{"formula": "amorphous 96SnO2·4SiO2", "xc": "ML-r2SCAN+rVV10", "remark": "a learned potential made the glass", "density (d) [g/cm^3]": 6.39}
{"formula": "Mo73Al21W6 glass", "xc": "ML-r2SCAN", "remark": "a learned potential made the glass", "density (d) [g/cm^3]": 9.11}
{"formula": "amorphous Al0.6La0.28Pb0.12O0.632N0.539", "xc": "ML-r2SCAN+rVV10", "remark": "a learned potential made the glass", "density (d) [g/cm^3]": 5.02}
{"formula": "amorphous Ga22Si7As71", "xc": "ML-r2SCAN+rVV10", "remark": "a learned potential made the glass", "density (d) [g/cm^3]": 4.88}
{"formula": "amorphous W15Ge50Te35", "xc": "ML-r2SCAN+rVV10", "remark": "a learned potential made the glass", "density (d) [g/cm^3]": 6.55}
{"formula": "amorphous Si0.63Al0.21B0.09Ca0.07O1.124N0.437", "xc": "ML-r2SCAN+rVV10", "remark": "a learned potential made the glass", "density (d) [g/cm^3]": 2.62}
{"formula": "amorphous 48.1La2O3·31.1SiO2·20.7HfO2", "xc": "ML-r2SCAN+rVV10", "remark": "a learned potential made the glass", "density (d) [g/cm^3]": 6.07}
{"formula": "amorphous Al71Ca29 oxide", "xc": "ML-r2SCAN+rVV10", "remark": "a learned potential made the glass", "density (d) [g/cm^3]": 2.97}
{"formula": "amorphous Si7As7S86", "xc": "ML-r2SCAN+rVV10", "remark": "a learned potential made the glass", "density (d) [g/cm^3]": 2.14}
{"formula": "amorphous 51Ga2O3·49Al2O3", "xc": "ML-r2SCAN+rVV10", "remark": "a learned potential made the glass", "density (d) [g/cm^3]": 4.27}
{"formula": "amorphous 87ZrO2·8.5Ta2O5·4.5Al2O3", "xc": "ML-r2SCAN+rVV10", "remark": "a learned potential made the glass", "density (d) [g/cm^3]": 5.85}
{"formula": "amorphous As26Ge22Se35Te17", "xc": "ML-r2SCAN+rVV10", "remark": "a learned potential made the glass", "density (d) [g/cm^3]": 4.69}
{"formula": "amorphous 42.9La2O3·30SiO2·27.1HfO2", "xc": "ML-r2SCAN+rVV10", "remark": "a learned potential made the glass", "density (d) [g/cm^3]": 6.19}
{"formula": "amorphous 41CaO·31ZrO2·28SiO2", "xc": "ML-r2SCAN+rVV10", "remark": "a learned potential made the glass", "density (d) [g/cm^3]": 3.64}
{"formula": "amorphous N49B44Nb7", "xc": "ML-r2SCAN", "remark": "a learned potential made the glass", "density (d) [g/cm^3]": 3.16}
{"formula": "amorphous 26.9La2O3·26.9Al2O3·46.2SiO2", "xc": "ML-r2SCAN+rVV10", "remark": "a learned potential made the glass", "density (d) [g/cm^3]": 4.23}
{"formula": "amorphous Ti42W42Ta16", "xc": "ML-r2SCAN", "remark": "a learned potential made the glass", "density (d) [g/cm^3]": 12.48}
{"formula": "amorphous 67.5HfO2·20.5K2O·11.9La2O3", "xc": "ML-r2SCAN+rVV10", "remark": "a learned potential made the glass", "density (d) [g/cm^3]": 6.91}
{"formula": "amorphous Sn44Zn32In24 oxide", "xc": "ML-r2SCAN+rVV10", "remark": "a learned potential made the glass", "density (d) [g/cm^3]": 6.46}
{"formula": "W73Al16Ti11 glass", "xc": "ML-r2SCAN", "remark": "a learned potential made the glass", "density (d) [g/cm^3]": 14.88}
{"formula": "amorphous Mg0.59Zr0.41O1.152N0.172", "xc": "ML-r2SCAN+rVV10", "remark": "a learned potential made the glass", "density (d) [g/cm^3]": 4.24}
{"formula": "amorphous 56.2K2O·43.8HfO2", "xc": "ML-r2SCAN+rVV10", "remark": "a learned potential made the glass", "density (d) [g/cm^3]": 4.81}
{"formula": "amorphous Al0.6Si0.4O0.73N0.647", "xc": "ML-r2SCAN+rVV10", "remark": "a learned potential made the glass", "density (d) [g/cm^3]": 3.01}
{"formula": "amorphous Zn82Nb15N3", "xc": "ML-r2SCAN", "remark": "a learned potential made the glass", "density (d) [g/cm^3]": 7.37}
{"formula": "amorphous In8Ge17Se66S9", "xc": "ML-r2SCAN+rVV10", "remark": "a learned potential made the glass", "density (d) [g/cm^3]": 4.27}
{"formula": "amorphous Si0.77Al0.13Ca0.1O1.335N0.334", "xc": "ML-r2SCAN+rVV10", "remark": "a learned potential made the glass", "density (d) [g/cm^3]": 2.59}
{"formula": "amorphous 41.3La2O3·34.7TiO2·13.2Ga2O3·10.7Sc2O3", "xc": "ML-r2SCAN+rVV10", "remark": "a learned potential made the glass", "density (d) [g/cm^3]": 5.44}
{"formula": "amorphous 63TiO2·20SrO·17ZrO2", "xc": "ML-r2SCAN+rVV10", "remark": "a learned potential made the glass", "density (d) [g/cm^3]": 4.31}
{"formula": "amorphous Si0.8Mg0.2O0.475N0.883", "xc": "ML-r2SCAN+rVV10", "remark": "a learned potential made the glass", "density (d) [g/cm^3]": 2.89}
{"formula": "amorphous P0.79Hf0.21O1.683N0.475", "xc": "ML-r2SCAN+rVV10", "remark": "a learned potential made the glass", "density (d) [g/cm^3]": 3.80}
{"formula": "amorphous Sn77Zn16In7 oxide", "xc": "ML-r2SCAN+rVV10", "remark": "a learned potential made the glass", "density (d) [g/cm^3]": 6.50}
{"formula": "amorphous 53.3In2O3·33.3SiO2·13.3Ga2O3", "xc": "ML-r2SCAN+rVV10", "remark": "a learned potential made the glass", "density (d) [g/cm^3]": 5.74}